MgGe2Te3 in Immm by ML-DFT (r2SCAN) → formation energy per atom -0.30 eV per atom
Sr3Ca3La2Mg8 in P4/mmm by ML-DFT (r2SCAN) → formation energy per atom -0.06 eV per atom
Ba3SrCd2As4 in P-1, triclinic by ML-r²SCAN+rVV10 → formation energy per atom -1.14 eV per atom
Y6AsP2Se3 in C2/m, monoclinic by ML-DFT (r2SCAN) → formation energy per atom -2.04 eV per atom